Approximate values from a learned model (not simulated directly):

Fm-3m Xe(110) on P63/mmc SrCuAs(10-10) by ML-r2SCAN+rVV10 with HSE06 band edges -> band offset VBM(Xe) − VBM(SrCuAs) -5.33 eV
P2/c ZnWO4(010) on P-4m2 Ga2AsP(100) [zincblende (110)] by ML-r2SCAN+rVV10 with HSE06 band edges -> band offset VBM(ZnWO4) − VBM(Ga2AsP) -3.22 eV
cubic CuI(110)/tetragonal Cu2CdSiTe4(001) by ML-r2SCAN+rVV10 with HSE06 band edges -> band offset VBM(CuI) − VBM(Cu2CdSiTe4) -0.47 eV
orthorhombic LiB3O5(100)/tetragonal LaOF(101) by ML-r2SCAN+rVV10 with HSE06 band edges -> band offset VBM(LiB3O5) − VBM(LaOF) -1.48 eV
Pnnm CaCl2(010) on Cmcm Sr2Ta2O7(010), fit 2 by ML-r2SCAN+rVV10 with HSE06 band edges -> band offset VBM(CaCl2) − VBM(Sr2Ta2O7) 0.25 eV
orthorhombic CaMnO3(010)/tetragonal Sr4As2O(001) by ML-r2SCAN+rVV10 with HSE06 band edges -> band offset VBM(CaMnO3) − VBM(Sr4As2O) -2.13 eV
P4/nmm BaHfN2(001) on Pnma BaSi2O5(100) by ML-r2SCAN+rVV10 with HSE06 band edges -> band offset VBM(BaHfN2) − VBM(BaSi2O5) 4.02 eV
tetragonal K2PdCl4(001)/tetragonal CuGaTe2(110), coincidence cell 2 by ML-r2SCAN+rVV10 with HSE06 band edges -> band offset VBM(K2PdCl4) − VBM(CuGaTe2) -0.92 eV
monoclinic Ba3P14(010)/cubic InP(110) by ML-r2SCAN+rVV10 with HSE06 band edges -> band offset VBM(Ba3P14) − VBM(InP) -0.70 eV
Fm-3m RbF(100) on P-3m1 Mg3Sb2(10-11) by ML-r2SCAN+rVV10 with HSE06 band edges -> band offset VBM(RbF) − VBM(Mg3Sb2) -6.09 eV
Fm-3m MgS(100) on Fm-3m SnTe(111) by ML-r2SCAN+rVV10 with HSE06 band edges -> band offset VBM(MgS) − VBM(SnTe) -2.23 eV
rhombohedral Bi2Se3(0001)/rhombohedral NaTlO2(10-11) by ML-r2SCAN+rVV10 with HSE06 band edges -> band offset VBM(Bi2Se3) − VBM(NaTlO2) 0.50 eV
tetragonal Ba2SnO4(001)/orthorhombic Au2O3(110) by ML-r2SCAN+rVV10 with HSE06 band edges -> band offset VBM(Ba2SnO4) − VBM(Au2O3) -0.33 eV
cubic InP(110)/tetragonal Zn3P2(100), coincidence cell 2 by ML-r2SCAN+rVV10 with HSE06 band edges -> band offset VBM(InP) − VBM(Zn3P2) -0.59 eV
cubic ZnSe(110)/cubic MnO(100) by ML-r2SCAN+rVV10 with HSE06 band edges -> band offset VBM(ZnSe) − VBM(MnO) -0.38 eV
tetragonal ZnGeP2(100)/cubic LiBr(100) by ML-r2SCAN+rVV10 with HSE06 band edges -> band offset VBM(ZnGeP2) − VBM(LiBr) 1.78 eV
orthorhombic BaBr2(001)/rhombohedral ZnSnF6(01-12) by ML-r2SCAN+rVV10 with HSE06 band edges -> band offset VBM(BaBr2) − VBM(ZnSnF6) 4.23 eV
cubic BaSe(100)/rhombohedral Ba3P2O8(0001) by ML-r2SCAN+rVV10 with HSE06 band edges -> band offset VBM(BaSe) − VBM(Ba3P2O8) 2.13 eV
cubic ZnAl2O4(100)/tetragonal Ca2ZnN2(001) by ML-r2SCAN+rVV10 with HSE06 band edges -> band offset VBM(ZnAl2O4) − VBM(Ca2ZnN2) -3.59 eV
P21/c Ba3As14(010) on P-4m2 InGaAs2(100) [zincblende (110)] by ML-r2SCAN+rVV10 with HSE06 band edges -> band offset VBM(Ba3As14) − VBM(InGaAs2) -0.76 eV
tetragonal MgF2(101)/rhombohedral RbSmO2(0001), coincidence cell 2 by ML-r2SCAN+rVV10 with HSE06 band edges (remark: 4f levels left out) -> band offset VBM(MgF2) − VBM(RbSmO2) -7.11 eV
orthorhombic GeS(001)/trigonal SiO2(10-11), coincidence cell 2 by ML-r2SCAN+rVV10 with HSE06 band edges -> band offset VBM(GeS) − VBM(SiO2) 4.03 eV
Pmc21 ScAlN2(110) [wurtzite (10-10)] on Cmc21 BaZnF4(010) by ML-r2SCAN+rVV10 with HSE06 band edges -> band offset VBM(ScAlN2) − VBM(BaZnF4) 4.49 eV
cubic PbF2(110)/tetragonal AlInP2(100) [zincblende (110)] by ML-r2SCAN+rVV10 with HSE06 band edges -> band offset VBM(PbF2) − VBM(AlInP2) -2.88 eV